According to ML-r2SCAN+rVV10, rhombohedral Ta8PdCu (space group R-3m, No. 166) has a ΔEf of 0.0 eV per atom. According to ML-r2SCAN, Pb3NdAlTi3O12 (space group R3c) has a ΔEf of -2.8 eV per atom. According to ML-PBEsol, orthorhombic Ca3Mg2Sn7 (space group Cmmm, No. 65) has a ΔEf of -0.4 eV per atom. According to ML-r2SCAN+rVV10, tetragonal Hg2SiS4 (space group I-42m, No. 121) has a ΔEf of -0.4 eV per atom.